Surrogate-model predictions

ML-predicted r²SCAN+rVV10 gives a cubic CoSi2(111)/rhombohedral RbLaSe2(0001) stack (remark: this method failed a lab check: work of separation) an ideal work of separation (W_sep) of 0.41 J/m².
ML-predicted r²SCAN+rVV10 predicts that Fm-3m Cu(100) on P63mc ZnS(10-10) [4H polytype] (remark: this method failed a lab check: work of separation) has an ideal work of separation (W_sep) of 1.35 J/m².